ML-r2SCAN with HSE06 band edges predicts that S-site Cl (ClS) in cubic Nb3Sb2S5 in I-43m (remark: further charges may be stable) has a charge-state transition level (0/−1) referenced to the VBM of 1.1 eV.

ML-hybrid DFT (HSE06) gives an O monovacancy (VO) in Rh2O3(II)-type gallium(III) oxide (remark: further charges may be stable) a charge-state transition level (0/−1) referenced to the VBM of 4.5 eV.

ML-r2SCAN with HSE06 band edges gives P-site O (OP) in cubic Si3P4 in P-43m (remark: further charges may be stable) a charge-state transition level (0/−1) referenced to the VBM of 0.9 eV.

ML-hybrid DFT (HSE06) predicts that Te-site C (CTe) in monoclinic GaCuTeSe in Cc (remark: further charges may be stable) has a charge-state transition level (0/−1) referenced to the VBM of 0.1 eV.

ML-r2SCAN with HSE06 band edges predicts that Ca-site Li (LiCa) in ilmenite-type calcium tin oxide (remark: further charges may be stable) has a charge-state transition level (0/−1) referenced to the VBM of 1.3 eV.

ML-hybrid DFT (HSE06) predicts that Sb-site Te (TeSb) in monoclinic Ca6Sb2AsP in P21/c (remark: further charges may be stable) has a charge-state transition level (0/−1) referenced to the VBM of 1.9 eV.

ML-hybrid DFT (HSE06) gives Be-site O (OBe) in tetragonal Sn2CdBeAs4 in I-4 (remark: further charges may be stable) a charge-state transition level (0/−1) referenced to the VBM of 0.5 eV.

ML-r2SCAN+rVV10 with HSE06 band edges gives S-site As (AsS) in monoclinic titanium trisulfide in P21/m (remark: further charges may be stable) a charge-state transition level (0/−1) referenced to the VBM of 0.5 eV.

ML-DD-RSH-CAM gives N on S's site in Zn2S3 in Pbcn (remark: further charges may be stable) a charge-state transition level (0/−1) referenced to the VBM of 1.2 eV.

ML-DD-RSH-CAM predicts that antisite N on the Si sublattice (NSi) in tetragonal BeMgSi2N4 in P4/mcc (remark: further charges may be stable) has a charge-state transition level (0/−1) referenced to the VBM of 3.2 eV.

ML-r2SCAN+rVV10 with HSE06 band edges predicts that Cd-site Li (LiCd) in orthorhombic CdCu2GeTe2Se2 in Fmm2 (remark: further charges may be stable) has a charge-state transition level (0/−1) referenced to the VBM of 0.0 eV.

ML-r2SCAN with HSE06 band edges gives Y-site Cr (CrY) in tetragonal CuYOSe in P4/nmm (remark: further charges may be stable) a charge-state transition level (0/−1) referenced to the VBM of 1.0 eV.

ML-r2SCAN+rVV10 with HSE06 band edges gives I-site Se (SeI) in trigonal bismuth iodide in P-31m (remark: further charges may be stable) a charge-state transition level (0/−1) referenced to the VBM of 0.9 eV.

ML-r2SCAN with HSE06 band edges gives interstitial O in CaNi(CO3)2 in R-3 (remark: further charges may be stable) a charge-state transition level (0/−1) referenced to the VBM of 2.6 eV.

ML-r2SCAN with HSE06 band edges gives antisite Si on the S sublattice (SiS) in orthorhombic Ag2SiS3 in Cmc21 (remark: further charges may be stable) a charge-state transition level (0/−1) referenced to the VBM of 1.3 eV.

ML-hybrid DFT (HSE06) gives Mg-site Li (LiMg) in monoclinic ZnMg2S3 in Cc (remark: further charges may be stable) a charge-state transition level (0/−1) referenced to the VBM of 0.7 eV.

ML-r2SCAN with HSE06 band edges gives Li on Sr's site in Sr2Zr3O8 in C2/m (remark: further charges may be stable) a charge-state transition level (0/−1) referenced to the VBM of 1.2 eV.

ML-hybrid DFT (HSE06) gives N-site C (CN) in monoclinic zinc azide in P21/c (remark: further charges may be stable) a charge-state transition level (0/−1) referenced to the VBM of 1.5 eV.

ML-r2SCAN with HSE06 band edges predicts that a Zn monovacancy (VZn) in triclinic Zn15Mg8SrS24 in P1 (remark: further charges may be stable) has a charge-state transition level (0/−1) referenced to the VBM of 1.2 eV.

ML-hybrid DFT (HSE06) gives a N monovacancy (VN) in orthorhombic WMg3N4 in Pmn21 (remark: further charges may be stable) a charge-state transition level (0/−1) referenced to the VBM of 3.9 eV.

ML-DD-RSH-CAM gives S vacancy in Mn2GaCrS4 in P21/m (remark: further charges may be stable) a charge-state transition level (0/−1) referenced to the VBM of 1.9 eV.

ML-hybrid DFT (HSE06) predicts that antisite Ta on the Al sublattice (TaAl) in monoclinic strontium aluminum tantalate in C2/m (remark: further charges may be stable) has a charge-state transition level (0/−1) referenced to the VBM of 5.0 eV.

ML-DD-RSH-CAM gives O-site N (NO) in monoclinic NbAgLi2Si4O12 in P21 (remark: further charges may be stable) a charge-state transition level (0/−1) referenced to the VBM of 2.9 eV.

ML-hybrid DFT (HSE06) predicts that an As monovacancy (VAs) in orthorhombic Sn8Be7As9P7 in I212121 (remark: further charges may be stable) has a charge-state transition level (0/−1) referenced to the VBM of 0.7 eV.

ML-hybrid DFT (HSE06) predicts that antisite Se on the B sublattice (SeB) in monoclinic Cu2B2SeS3 in C2 (remark: further charges may be stable) has a charge-state transition level (0/−1) referenced to the VBM of 1.2 eV.

ML-DD-RSH-CAM predicts that a S monovacancy (VS) in tetragonal Mg2CuBS4 in I-4 (remark: further charges may be stable) has a charge-state transition level (0/−1) referenced to the VBM of 3.7 eV.

ML-hybrid DFT (HSE06) gives Te-site N (NTe) in tetragonal Ba2OTe in P4/nmm (remark: further charges may be stable) a charge-state transition level (0/−1) referenced to the VBM of 2.0 eV.

ML-hybrid DFT (HSE06) predicts that Mg-site Li (Li(Mg)) in orthorhombic magnesium metavanadate in Pbcn (remark: further charges may be stable) has a charge-state transition level (0/−1) referenced to the VBM of 0.7 eV.

ML-hybrid DFT (HSE06) predicts that O-site N (NO) in trigonal GaInCu2O4 in P-3m1 (remark: further charges may be stable) has a charge-state transition level (0/−1) referenced to the VBM of 0.5 eV.

ML-r2SCAN+rVV10 with HSE06 band edges gives P-site C (CP) in monoclinic CdSbP in C2 (remark: further charges may be stable) a charge-state transition level (0/−1) referenced to the VBM of 0.0 eV.

ML-r2SCAN with HSE06 band edges gives Mg-site Cr (CrMg) in orthorhombic MgCu2SiSe4 in Pmn21 (remark: further charges may be stable) a charge-state transition level (0/−1) referenced to the VBM of 1.5 eV.

ML-r2SCAN with HSE06 band edges gives Cd-site Li (LiCd) in monoclinic CdCu2SiTeSe3 in Cm (remark: further charges may be stable) a charge-state transition level (0/−1) referenced to the VBM of 0.0 eV.